These calculated values have been blurred a little, so none is exact

β-Ga2O3, Al on Ga's site next to interstitial O by approximate HSE06 -> transition level for 0/-2 relative to the VBM 3.36 eV
wurtzite AlN, Ti on Al's site by approximate HSE06 -> ε(0/-1) − E_V 4.81 eV
m-HfO2, complex of substitutional Si on the Hf sublattice and W replacing a Hf atom by approximate HSE06 -> location of ε(+1/0) above the valence band edge 3.86 eV
4H-SiC in P63mc, Cl on C's site next to Si on C's site by approximate HSE06 -> 0/-1 thermodynamic level (from VBM) 2.58 eV